Machine-learning estimates, not calculations

ML-estimated HSE06 hybrid DFT gives the chlorine–oxygen complex (Cl_O–O_i) in corundum (aluminum(III) oxide) a binding energy (positive if they attract) (Fermi level at mid-gap) of 1.16 eV. estimated HSE06 hybrid DFT gives the antimony–vacancy complex (Sb_In–V_In) in monoclinic indium gallium zinc oxide (P2/m) (atomically ordered alloy) a binding energy (positive if they attract) (Sb_In(+2) + v_In(-2) → Sb_In–v_In(0)) of 1.84 eV. ML-predicted HSE06 hybrid DFT gives the boron–nitrogen complex (B_Al–N_O) in rhombohedral perovskite lanthanum aluminium oxide a binding energy (positive if they attract) (between neutral defects) of 0.47 eV. ML-predicted r2SCAN meta-GGA predicts that Ru migration by the interstitial mechanism in SiC (P63mc) (4H, charge +3) has a migration barrier of 2.88 eV. estimated HSE06 hybrid DFT gives F on O's site next to Ga on O's site in bixbyite In2O3 (Ia-3) a binding energy (positive if they attract) (F_O(+1) + Ga_O(+5) → F_O–Ga_O(+6)) of -1.24 eV. estimated HSE06 hybrid DFT predicts that the magnesium–vacancy complex (Mg_Ga–V_Ga) in CuAu-I ordered InGaAs2 (atomically ordered alloy) has a binding energy (positive if they attract) (between neutral defects) of 0.32 eV. ML-predicted HSE06 hybrid DFT gives diffusion of interstitial selenium in ordered zinc-blende SiGe (q = +1) a migration barrier of 1.52 eV. ML-estimated HSE06 hybrid DFT predicts that the rhenium–vacancy complex (Re_Zr–V_O) in baddeleyite (zirconium(IV) oxide) (remark: shallow levels aren't counted) has a transition level above valence band (+3/+2) of 3.16 eV. ML-estimated HSE06 hybrid DFT predicts that the germanium–nitrogen complex (Ge_Zn–N_O) in B4 zinc monoxide has a binding energy (positive if they attract) (between neutral defects) of 2.82 eV. estimated HSE06 hybrid DFT predicts that Ag on B's site next to Al on B's site in BN (F-43m) (remark: shallow levels aren't counted) has a transition level above valence band (0/-1) of 1.67 eV. surrogate HSE06 hybrid DFT gives As on In's site next to Ta on In's site in zinc-blende InP (F-43m) a binding energy (positive if they attract) (As_In(+2) + Ta_In(+2) → As_In–Ta_In(+4)) of -1.03 eV. ML-HSE06 hybrid DFT gives the chlorine–sodium complex (Cl_O–Na_i) in rutile titanium(IV) oxide (P4_2/mnm) (remark: shallow levels aren't counted) a transition level above valence band (+4/+2) of 0.42 eV. ML-estimated HSE06 hybrid DFT predicts that In on Si's site next to interstitial O in β-Si3N4 (P63/m) has a binding energy (positive if they attract) (between neutral defects) of 0.71 eV. ML-HSE06 hybrid DFT gives La on Zr's site next to Si on Zr's site in HfZrO4 (Pc) (an ordered alloy) a binding energy (positive if they attract) (La_Zr(-1) + Si_Zr(+1) → La_Zr–Si_Zr(0)) of 0.66 eV. estimated HSE06 hybrid DFT gives the chlorine–manganese complex (Cl_N–Mn_Al) in wurtzite aluminium nitride (P6_3mc) a binding energy (positive if they attract) (Cl_N(+2) + Mn_Al(-1) → Cl_N–Mn_Al(+1)) of 1.72 eV. estimated HSE06 hybrid DFT gives Y on Hf's site next to Zn on Si's site in HfSiO4 (I41/amd) a binding energy (positive if they attract) (Fermi level at mid-gap) of -0.76 eV. surrogate HSE06 hybrid DFT gives the zinc–oxygen complex (Zn_Ge–O_i) in diamond-cubic germanium (Fd-3m) a binding energy (positive if they attract) (Zn_Ge(-2) + O_i(0) + 2 h⁺ → Zn_Ge–O_i(0)) of 0.21 eV. ML-estimated HSE06 hybrid DFT gives the arsenic–manganese complex (As_N–Mn_i) in orthorhombic disilicon dinitride oxide (Cmc2_1) a binding energy (positive if they attract) (As_N(0) + Mn_i(+1) → As_N–Mn_i(+1)) of 0.78 eV. surrogate HSE06 hybrid DFT predicts that the carbon–titanium complex (C_As–Ti_Ga) in ZB gallium monoarsenide (remark: shallow levels aren't counted) has a transition level above valence band (0/-1) of 0.98 eV. ML-predicted HSE06 hybrid DFT gives the nitrogen–silicon complex (N_As–Si_As) in cubic boron monoarsenide (F-43m) a binding energy (positive if they attract) (Fermi level at the conduction band's bottom) of -0.05 eV. surrogate HSE06 hybrid DFT gives the niobium–vacancy complex (Nb_Si–V_O) in alpha-quartz silicon(IV) oxide a binding energy (positive if they attract) (Nb_Si(0) + v_O(0) → Nb_Si–v_O(0)) of 1.08 eV. surrogate HSE06 hybrid DFT gives the molybdenum–zirconium complex (Mo_Ga–Zr_Ga) in β-gallium sesquioxide a binding energy (positive if they attract) (between neutral defects) of 0.08 eV. ML-predicted HSE06 hybrid DFT gives Pt migration by the interstitial mechanism in GeO2 (P42/mnm) (rutile, charge 0) a migration barrier of 0.81 eV. surrogate r2SCAN meta-GGA predicts that Cl migration by the interstitial mechanism in MgO (Fm-3m) (rock-salt, charge -1) has a migration barrier of 1.47 eV. estimated HSE06 hybrid DFT predicts that the vacancy–sodium complex (V_W–Na_i) in 2H-tungsten(IV) selenide (P6_3/mmc) has a binding energy (positive if they attract) (Fermi level at the valence band's top) of 0.29 eV. ML-estimated HSE06 hybrid DFT gives the carbon–magnesium complex (C_O–Mg_Sn) in tetragonal rutile tin(IV) oxide a binding energy (positive if they attract) (C_O(+6) + Mg_Sn(-2) → C_O–Mg_Sn(+4)) of 5.44 eV. ML-predicted HSE06 hybrid DFT predicts that the sodium–fluorine complex (Na_Cd–F_i) in zinc-blende cadmium(II) telluride (F-43m) (remark: shallow levels aren't counted) has a transition level above valence band (-1/-2) of 0.6 eV. surrogate r2SCAN meta-GGA gives niobium-vacancy-assisted migration of niobium-site chromium in bcc columbium a migration barrier of 1.08 eV. ML-HSE06 hybrid DFT predicts that the silicon–vacancy complex (Si_Ga–V_N) in wurtzite gallium mononitride has a binding energy (positive if they attract) (Fermi level at the valence band's top) of -1.58 eV. ML-predicted HSE06 hybrid DFT predicts that diffusion of interstitial arsenic in fluorite-type calcium difluoride (q = -1) has a migration barrier of 0.68 eV. ML-predicted r2SCAN meta-GGA gives Fe migration by the vacancy mechanism in BeO (P63mc) (wurtzite, on Be's site, paired with a vacancy of Be, charge -1) a migration barrier of 2.16 eV. ML-HSE06 hybrid DFT gives diffusion of interstitial tin in zinc-blende ZnSe (q = 0) a migration barrier of 0.75 eV.